Machine-learning estimates for real and hypothetical materials (not simulated directly).

Compound & Symmetry & System & Method & Remark & Result \\
\hline
Pd2SO4 & Fddd & - & ML-r²SCAN+rVV10 & without LO-TO splitting & top zone-centre optical mode 1093 cm⁻¹ \\
KCO3 & P3m1 & - & ML-r2SCAN meta-GGA & - & rigidity modulus 10.3 GPa \\
SrZnAl2S5(011) surface & P21/c & from the bulk band edges & ML-HSE06 hybrid DFT & - & valence band maximum below the vacuum level 6.80 eV \\
BaTa(AsO4)2 & C2/m & Ba_i diffusion, ion charge: 2, path: the easiest & ML-r²SCAN on a learned potential's paths & - & barrier height for migration 1.57 eV \\
I4/mmm TiGa3(001) on Fdd2 Sr3P4(110) & - & - & ML-r²SCAN+rVV10 with HSE06 band edges & this method failed a lab check & n-SBH 0.53 eV \\
HfAl3/AlN(0001) & - & - & ML-r²SCAN with HSE06 band edges & this method failed a lab check & n-SBH 2.61 eV \\
Sc4SeS5 & C2/m & N at the S position (N_S) & ML-HSE06 hybrid DFT & further charges may be stable & donor level (0/+) above E_v 0.19 eV \\
Ra2TeSe2 & I4/mmm & - & ML-r²SCAN+rVV10, quasi-harmonic to first order & - & r2SCAN-calculated average linear thermal expansivity at room temperature 19.4 ppm/K \\
amorphous GeSbSeS (atomic ratio Ge:Sb:Se:S = 27:29:17:27) & - & - & ML-r²SCAN+rVV10 & a learned potential made the glass & energy of formation -0.10 eV/atom \\
amorphous ZnGaSe (atomic ratio Zn:Ga:Se = 34:15:51) & - & - & ML-r²SCAN+D3 & a learned potential made the glass & ΔE_f -0.76 eV/atom \\
Sc2GaCu3PbO7 & P63/mcm & - & ML-r2SCAN meta-GGA & - & rigidity modulus 46.0 GPa \\
Hg3CdSe4 & Pmn21 & Mg in an interstitial position (Mg_i) & an ML model of the study of a defect (r²SCAN, against HSE06's band edges) & further charges may be stable & formation energy of the defect with the Fermi level at mid-gap, under growth conditions that favour it -0.01 eV \\
Cs2CdVBr6 & Fm-3m & - & ML-r²SCAN+U+rVV10 & - & hole effective mass 3.5 m0 \\
Sr2CoAgCu & P2/m & - & ML-r2SCAN meta-GGA & - & intraband plasma frequency 2.55 eV \\
amorphous InTeSe (atomic ratio In:Te:Se = 39:11:50) & - & - & ML-r²SCAN with HSE06's shift & a learned potential made the glass; this method failed a lab check & estimated band gap energy by the Tauc method 1.10 eV \\
Pd(111)/LaInO3(100) interface & - & - & ML-r²SCAN+rVV10 with HSE06 band edges & - & n-SBH 2.06 eV \\
CoTa glass (atomic ratio Co:Ta = 82:18) & - & - & ML-r2SCAN meta-GGA & a learned potential made the glass & energy of formation 0.07 eV/atom \\
BeAs2 & P21/c & - & ML-r2SCAN meta-GGA & - & electronic contribution to the dielectric constant from r2SCAN 10.4 \\
CaZrTiO5 & P-1 & Ti-on-Zr antisite defect (Ti_Zr) & ML-DD-RSH-CAM & further charges may be stable & donor level (0/+) above E_v 1.66 eV \\
Mg2Al9CuGe2S12 & P21 & - & ML-r2SCAN meta-GGA & - & hole effective mass 2.82 m0 \\
MoAs2O8 & P21212 & - & ML-r²SCAN and r²SCAN+rVV10 & - & total (electronic + ionic) dielectric constant 7.4 \\
NbAs(001)/KAs(001) interface & - & - & ML-r²SCAN+rVV10 with HSE06 band edges & this method failed a lab check & n-SBH 0.58 eV \\
LaFeC2(111) surface & Amm2 & - & ML-r2SCAN meta-GGA & - & E_vac − E_F 2.86 eV \\
Ca3GeSe2S2 & Cmc21 & - & ML-HSE06 hybrid DFT & - & estimated energy band gap 1.30 eV \\